Crystal & Symmetry & Method & Im ε$_{inter}$ at ħω = 3 eV \\
\hline
Pu$_3$SnY$_8$Te$_4$ & R$\bar{3}$m & ML-r2SCAN+rVV10 & 9.0 \\